Within ML-r2SCAN, LaCr3N (Pm-3m) is found to have an estimated electronic band gap of 0.00 eV.